ML-DFT (r2SCAN) predicts that TaPt3 on Si(001), with segregated O has an interfacial energy per unit area (γ$_{int}$) of -0.36 J m⁻².